# Output of a DFT surrogate

(10-11)-oriented KNb(BO3)2 surface (R-3, rhombohedral) by ML-r2SCAN -> VBM depth below vacuum 6.49 eV
(112)-oriented LiPt2Al surface (I4/mmm, tetragonal) by ML-r2SCAN -> nitrogen adsorption energy calculated with the r²SCAN functional 0.46 eV
Sr2Pb5Cu2Se8 (P-1, triclinic) by ML-r2SCAN -> electronic part of the relative permittivity at the r²SCAN level 11.8
Ca2CoIr4Pt5Rh2 (Cm) by ML-r2SCAN -> predicted VBM–CBM gap 0.00 eV
a-Ta0.06Te0.36Se0.58 by ML-r²SCAN+rVV10 (remark: a learned potential made the glass) -> Young's modulus E 17.1 GPa
AlNb3O9 (P21/m, monoclinic) by ML-r2SCAN -> isotope-pure κph at T = 300 K, averaged over directions (BTE, r2SCAN) 4.4 W/m·K
Cr(110) on top of B-terminated W2B(001) (CuAl2 structure) by ML-r²SCAN+rVV10 (remark: this method failed a lab check) -> work of interfacial separation per unit area 4.89 J/m2
(10-17)-oriented Co2HfSnO6 surface (R3, rhombohedral), from the bulk band edges by ML-r²SCAN+U -> VBM depth below vacuum 6.52 eV
indium tantalate (P2/c, monoclinic), tantalum-site tungsten (W_Ta) by ML-HSE06 (remark: further charges may be stable) -> (+/0) charge transition level above the VBM 3.94 eV
Y on 6H-SiC(0001) by ML-r2SCAN -> interface energy 0.65 J/m2
CuCoF3 (Pmn21), at 300 K by ML-r²SCAN+U -> κL (isotopically pure) 2.01 W/m·K
Ca2SnZrO6 (P21/c), at 300 K by ML-r2SCAN -> κL (isotopically pure) 5.7 W/m·K
Ge/Al0.3125In0.6875P heterojunction, coherently strained to (001)-oriented Si0.375Ge0.625 by ML-HSE06 + spin-orbit coupling (remark: this method failed a lab check) -> Ev(Ge) - Ev(In0.6875Al0.3125P) 1.08 eV
Ge2NdRuO6 (Fm-3m, cubic) by ML-r2SCAN (remark: 4f levels left out) -> predicted VBM–CBM gap 0.00 eV
CaY2HfSe6 (C2/m, monoclinic) by ML-r2SCAN -> modulus of rigidity (G) 23.5 GPa
a-Ge0.62As0.17Se0.21 by ML-r²SCAN+rVV10 (remark: a learned potential made the glass) -> mass density ρm 5.01 g/cm^3
amorphous Fe66Ga28Al6 oxide by ML-r²SCAN+rVV10 (remark: a learned potential made the glass) -> mass density ρm 5.05 g/cm^3
MgCu2/AlN(0001) contact by ML-r²SCAN with HSE06 band edges (remark: this method failed a lab check) -> barrier height ΦBn 2.90 eV
(021)-oriented K2SrIn7 surface (Cmcm, orthorhombic) by ML-r2SCAN -> E_vac − EF 2.94 eV
Cu (Im-3m), dilute Sc solute by ML-r2SCAN -> solution enthalpy referenced to the pure solute element 0.07 eV
(211)-oriented Pb7CuTi15NbO40 surface (Cm, monoclinic) by an ML model of the study of adsorption in HSE06 (starting from r²SCAN's structures) -> ΔE_ads(OH) at the HSE06 level 0.61 eV
Au(110)/HfSe2 monolayer contact by ML-r²SCAN+rVV10 -> unrelaxed work of separation W_sep 0.74 J/m2
Ti (P63/mmc), dilute W solute by ML-r2SCAN -> solution enthalpy referenced to the pure solute element 0.75 eV
(111)-oriented Na2ZrTl2PbI12 surface (Fm-3m, cubic) by ML-r²SCAN+rVV10 -> VBM depth below vacuum 6.24 eV
BaLaV2O6 (C2/m, monoclinic) by ML-r²SCAN+U -> effective mass of electrons 1.91 m_0
a-Si0.75Al0.2Y0.05O1.875 by an ML model of a learned potential -> ρ_mass 2.39 g/cm^3
Sn6H4Ag2N2O5 (P21/c, monoclinic), vacant hydrogen site (Va_H) by ML-r²SCAN+rVV10 with HSE06 band edges (remark: further charges may be stable) -> (0/-) charge transition level above the VBM 0.65 eV
(0001)-oriented Sr4Al2Sb2Se3 surface (R-3m, rhombohedral) by ML-r²SCAN+rVV10 -> VBM depth below vacuum 4.51 eV
Sn3(PO4)Br3 (Pc), Br and O on each other's sites, charge: 0 by ML-r2SCAN -> formation energy of a pair of neighbouring anti-site defects 2.53 eV
DyNi4Pt (P6/mmm, hexagonal) by ML-r2SCAN -> modulus of rigidity (G) 81 GPa
P63/mmc Sm(0001) on P63mc CdS(10-10) by ML-r²SCAN+rVV10 with HSE06 band edges (remark: this method failed a lab check; 4f levels left out) -> barrier height ΦBn -0.02 eV
(101)-oriented ZnBeTe2 surface (I-42d, tetragonal), from the bulk band edges by ML-r²SCAN+rVV10 -> VBM depth below vacuum 5.57 eV